Machine-learning estimates, not calculations

Crystal	Theory	Work of separation [J/m²]
Ta2N(0001) on top of Na(110)	ML-estimated r2SCAN+rVV10	1.57